ML estimates for possibly hypothetical materials (not simulated directly).

When VMnBiS5 [P-1] (at 300 K) is calculated with ML-r2SCAN+U, the phonon thermal conductivity of the isotopically pure crystal is 1.76 W/m·K.